These calculated values have been blurred a little, so none is exact.

For the (Ti_Hf–N_O) defect complex in hafnium zirconate (HfZrO4) (Pc, monoclinic, ordered alloy structure), the binding energy (positive if they attract) (between neutral defects) at the approximate HSE06 hybrid DFT level of theory is about -0.18 eV.
Method: approximate HSE06 hybrid DFT; property: binding energy (positive if they attract) (between neutral defects); structure: B on Si's site next to B on Si's site in beta-Si3N4 (P63/m) (remark: the host may rearrange around B_Si–B_Si(0)); value: about 0.98 eV.
Density functional theory with approximate HSE06 hybrid DFT puts the binding energy (positive if they attract) (between neutral defects) for the (Ta_Zr–Al_Zr) defect complex in monoclinic zirconium(IV) oxide at 4.24 eV.
When the (V_N–Ge_Si) defect complex in beta-trisilicon tetranitride is treated with approximate HSE06 hybrid DFT, the binding energy (positive if they attract) (between neutral defects) is 0.83 eV.
For Hf on In's site next to Hf on In's site in bixbyite In2O3 (Ia-3), the binding energy (positive if they attract) (between neutral defects) expected from approximate HSE06 hybrid DFT is -0.23 eV.
Estimated binding energy (positive if they attract) (between neutral defects) for F on O's site next to a vacancy of Hf in monoclinic HfO2 (P21/c) (remark: the host may rearrange around F_O–v_Hf(0); the host may rearrange around v_Hf(0)) (approximate HSE06 hybrid DFT): 4.8 eV.
We report the approximate HSE06 hybrid DFT binding energy (positive if they attract) (between neutral defects) for the (V_Ga–Si_Ga) defect complex in gallium monophosphide (GaP) (remark: Si_Ga–v_Ga can rearrange into a lower defect; v_Ga can rearrange into a lower defect) as about 2.2 eV.
Based on approximate HSE06 hybrid DFT, the binding energy (positive if they attract) (between neutral defects) for the (Si_In–C_As) defect complex in CuAu-I ordered InGaAs2 (P-4m2, tetragonal, ordered alloy structure) (remark: C_As–Si_In(0) can rearrange into a lower defect) is estimated at 0.50 eV.
In the approximate HSE06 hybrid DFT description of the (F_i–Nb_Hf) defect complex in monoclinic hafnium(IV) oxide (P2_1/c, monoclinic) (remark: Nb_Hf–F_i can rearrange into a lower defect; the host may rearrange around F_i(0); F_i can rearrange into a lower defect), the binding energy (positive if they attract) (between neutral defects) is about 2.84 eV.
Note on the (Zn_In–S_P) defect complex in indium monophosphide (InP): binding energy (positive if they attract) (between neutral defects) with approximate HSE06 hybrid DFT is 1.53 eV.
